Surrogate-model predictions

According to ML-estimated r2SCAN+rVV10, Co(0001) on WC-ended W2C(110) (ζ-Fe2N structure) (remark: this method has passed no lab check, and failed one on pairs that react) has a work of separation W_sep of 4.29 J/m^2.
At the ML-estimated r2SCAN+rVV10 level, a Co2MnGa(110) (Fm-3m)/Bi2In4S9(100) (P2_1/m) junction (remark: this method failed a lab check: work of separation) shows a work of separation W_sep of 1.17 J/m^2.
According to ML-estimated r2SCAN+rVV10, a Co2MnSi(110) (Fm-3m)/Ti3SiC2(0001) (P6_3/mmc) junction has a work of separation W_sep of 4.61 J/m^2.
At the ML-estimated r2SCAN+rVV10 level, a Ta2Se(001) (P4/nmm)/Ta3N5(110) (Cmcm) junction (remark: this method failed a lab check: work of separation) shows a work of separation W_sep of 0.52 J/m^2.
At the ML-estimated r2SCAN+rVV10 level, Fm-3m Rb2Te(111) on P-3m1 Ba5Ta4O15(0001) shows a work of separation W_sep of 0.8 J/m^2.
According to ML-estimated r2SCAN+rVV10, a NdS(100) (Fm-3m)/Ni2B(101) (I4/mcm) junction has a work of separation W_sep of 2.48 J/m^2.
According to ML-estimated r2SCAN+rVV10, a K2Se3(010) (Cmc2_1)/KMgF3(100) (Pm-3m) junction has a work of separation W_sep of 0.57 J/m^2.
According to ML-estimated r2SCAN+rVV10, a TiRu(110) (Pm-3m)/IrO2(110) (P4_2/mnm) junction has a work of separation W_sep of 4.94 J/m^2.